| compound | space group | case | theory | remark | result |
|---|---|---|---|---|---|
| AgRhCr4Se8 | F-43m | - | ML-r2SCAN | - | Debye temperature 237 K |
| beryllium hydride (BeH2) | No. 61 | - | ML-r²SCAN shifted to the HSE06 gap | - | energy at which direct absorption first reaches 10 per micrometre 6.68 eV |
| Zr12Sc3Ga5Cu2Rh2 | No. 107 | - | ML-r2SCAN | - | E_coh per atom 5.20 eV/atom |
| LaIn4Ga3 | No. 123 | - | ML-r2SCAN | - | interband ε2 at 0.75 eV 68 |
| ZrPd15In4 | No. 123 | - | ML-r2SCAN | - | net spin moment 0.000 μ_B/atom |
| CuCd2AlTe4 | No. 121 | - | ML-r²SCAN+rVV10 | - | F_vib(600 K) -213 meV atom⁻¹ |
| Ti3Ta2Rh | Cmmm | - | ML-r2SCAN | - | real permittivity ε′ at 633 nm -5.4 |
| Li3Zn2BiPd2 | No. 51 | - | ML-r2SCAN | - | average elastic wave velocity vm 2.05 km/s |
| AgInSe2 | Pna21 | Se vacancy, in the growth that favours it most | ML-r²SCAN+rVV10 with HSE06 band edges | further charges may be stable | defect formation energy at the valence band maximum (q = 0) 1.52 eV |
| Ra2CuWO6 | No. 139 | at 300 K | ML-r2SCAN | - | κ-weighted median phonon relaxation time 8.8 ps |
| Ac4Ge6O19 | No. 197 | - | ML-r2SCAN | - | predicted SOC-corrected band gap 0.99 eV |
| ZrVO4 | No. 13 | - | ML-r²SCAN+U | - | magnon bandwidth W 13.7 meV |
| C8H12Zn2O11 | No. 2 | - | ML-r²SCAN+rVV10 shifted to the HSE06 gap | - | n at 589 nm 1.61 |
| Ba2PdSb2 | No. 12 | - | ML-r²SCAN+rVV10 | - | bulk modulus divided by modulus of rigidity 2.02 |
| Ca2InF7 | No. 14 | at 300 K | ML-r2SCAN | - | c-axis phonon thermal conductivity kph 1.88 W/m·K |
| Sr4AgSn8 | No. 2 | - | ML-r2SCAN | probably metallic, and in good metals electrons carry most of the heat | glass limit of κ_lat 0.389 W/m·K |